Estimates, from a fitted model

# ML-estimated enthalpy of formation ΔH_f [eV per atom]; ML-estimated room-temperature thermal conductivity [W m⁻¹ K⁻¹]
Zr$_{0.9}$Ti$_{1.1}$O$_{4}$, -3.5 3.66
RbYF$_{4}$, -4.0 2.52
R3c FePbO3, -1.4 4.44
RbGd$_{4}$Ta$_{3}$O$_{14}$, -3.5 1.39
Y3Nb, -0.01 7.0
CePt$_{2}$, -1.1 9.7
La$_{2}$Li$_{2}$SiTe$_{2}$O$_{12}$, -2.5 1.78
S$_{0.87}$Co$_{1.13}$, -0.45 5.9